Within ML-r²SCAN+rVV10, amorphous Ge$_{0.5}$P$_{0.22}$Te$_{0.28}$ (remark: a learned potential made the glass) is found to have a formation energy E$_f$ of 0.12 eV/atom.